Output of a DFT surrogate for real and hypothetical materials (not first-principles results):

At the ML-hybrid DFT (HSE06) level, LiSeO(AsO4) [Pnma, #62] (remark: without LO-TO splitting) shows a highest-frequency Γ mode without LO–TO splitting of 1028 cm-1.
At the ML model of the study of adsorption in HSE06+D4 (starting from r2SCAN's structures) level, NaNd(TeO4)2(010) [P-1, #2] shows a HSE06-D4 adsorption energy of H2O of -0.98 eV.
At the ML-DFT (r2SCAN) level, a single copper impurity atom in gold [Fm-3m, #225] shows a solution enthalpy referenced to the pure solute element of 0.02 eV.
At the ML-RPBE level, Ba2SrFe4Ir2(130) [Cmc2_1, #36] shows a DFT-RPBE adsorption energy E_ads of O of -1.69 eV.
At the ML-DFT (r2SCAN) level, Gd2CrN4(001) [Fddd, #70] shows an E_surf of 1.18 J m-2.
According to ML-r2SCAN+rVV10, Ge–P–Te glass (21 at.% Ge, 28 at.% P and 51 at.% Te) (remark: a learned potential made the glass) has a Young's modulus of elasticity of 23.9 GPa.
At the ML-DFT (r2SCAN) level, the (112) surface of BaAg2S2 [I41/amd] shows an E_surf of 0.45 J m-2.
At the ML-DFT (r2SCAN) level, the ScAs/CdSe (0001) contact shows an interface energy of -0.34 J m-2.
At the ML-r2SCAN+rVV10 with HSE06 band edges level, N on Se's site in AgScZnSnSe4 [I-4] (remark: further charges may be stable) shows an E(0/-1) - E_VBM of 0.06 eV.
According to ML-HSE06 + SOC, the interface of Al0.0625Ga0.9375As0.5Sb0.5 with MgTe0.1875S0.8125 (substrate: InAs0.625P0.375(001)) (remark: this method failed a lab check) has a band offset CBM(second layer) − CBM(first layer) of 0.68 eV.
According to ML-DFT (r2SCAN), SiTiON glass (26.4 at.% Si, 10.8 at.% Ti, 39.6 at.% O and 23.2 at.% N) (remark: a learned potential made the glass) has a ΔEf of -2.17 eV/atom.
At the ML-DFT (r2SCAN) level, VPd6Zn [P4/mmm] shows a K0 of 180 GPa.